Calculated results with some random noise added

According to approximate HSE06, a N atom at an interstitial site next to a N atom at an interstitial site in 4H-SiC (remark: N_i can rearrange into a lower defect) has a charge-neutral pair binding energy of 2.51 eV.